Surrogate-model predictions

KNdS2(10-11) covered by cubic zinc sulfide (110)
functional: estimated r2SCAN+rVV10
work of separation: 0.33 J/m²

Os(0001) on Mo2N(100) (anti-anatase structure)
functional: estimated r2SCAN+rVV10
remark: this method has passed no lab check, and failed one on pairs that react
work of separation: 4.39 J/m²

ThGe(100) covered by hexagonal cobalt(0001)
functional: estimated r2SCAN+rVV10
work of separation: 3.14 J/m²

Pm-3n Nb3Pt(110) on Fd-3m ZrMo2(110)
functional: estimated r2SCAN+rVV10
work of separation: 5.63 J/m²

titanium trialuminide (112) covered by NdGa2(10-11)
functional: estimated r2SCAN+rVV10
work of separation: 2.31 J/m²

molybdenum digermanide (001) covered by BaNb4O6(100)
functional: estimated r2SCAN+rVV10
work of separation: 2.97 J/m²

Pnma Ni2Si(100) on P63/mmc Ti2GaN(0001)
functional: estimated r2SCAN+rVV10
work of separation: 4.88 J/m²

KHgF3(110) covered by copper vanadium selenide (110)
functional: estimated r2SCAN+rVV10
work of separation: 0.68 J/m²